crystal & space group & theory & ionization potential (IP) [eV] \\
\hline
(10$\bar{1}$0)-oriented As$_2$Te$_3$ surface & P6$_3$cm & ML-r2SCAN+rVV10 & 4.9 \\